Estimated by a model fitted to DFT

formula	symmetry	system	method	remark	result
zinc-blende ZnSe	-	nearest-neighbor pair of Y at a Zn site and an Al atom occupying a Zn site	estimated HSE06	-	binding energy (positive if they attract) (Fermi level at mid-gap) -0.27 eV
wurtzite GaN	-	Ga substituting for N paired with a N_i interstitial	ML-predicted HSE06	-	defect-pair binding energy for Ga_N(-1) + N_i(0) → Ga_N–N_i(-1) 1.76 eV
hexagonal La2O3	P-3m1	1NN complex of the As_La substitutional defect with substitutional Zr on the La site	estimated HSE06	shallow levels aren't counted	transition level above valence band (-1/-3) 4.33 eV
B4 ZnO	-	complex of Be occupying one Zn site and the Zn vacancy at nearest-neighbour separation	surrogate HSE06	shallow levels aren't counted	(+1/0) level measured from the valence band maximum 0.35 eV
β-Ga2O3	C2/m	complex of nitrogen replacing an oxygen atom and oxygen in place of one gallium atom	ML-predicted HSE06	-	association energy for N_O(-1) + O_Ga(+1) → N_O–O_Ga(0) 2.57 eV
rock-salt MgO	-	Nb-on-Mg substitution immediately neighbouring one Ga atom in place of a host Mg atom	ML-predicted HSE06	-	binding energy with the Fermi level at the valence band's top -1.04 eV
rutile GeO2	-	complex of substitutional Mg on the Ge sublattice and N substituting for O	ML-HSE06	shallow levels aren't counted	depth of the -1/-2 level below the CBM 2.09 eV
tetragonal ZrO2	-	mobile interstitial Ni with charge +2	surrogate r2SCAN	-	long-range migration barrier 2.28 eV